C2/c CaAl4O7(100) on Pmn21 AgCd2InS4(100)
functional: ML-r2SCAN+rVV10 with HSE06 band edges
VBM of the film relative to the substrate: -1.54 eV

Mn-Ag-Al compound MnAg6Al [P4/mmm]
functional: ML-r2SCAN
G: 30.5 GPa

junction between Ge0.53125Si0.46875 and Ge0.0625Si0.9375, pseudomorphic on Si0.75Ge0.25(001)
functional: ML-HSE06 + SOC
remark: this method failed a lab check
VBM of the first layer relative to the second layer: 0.40 eV

fcc Cu, dilute limit of Rh doping
functional: ML-r2SCAN
dissolution energy from the elemental solute: 0.00 eV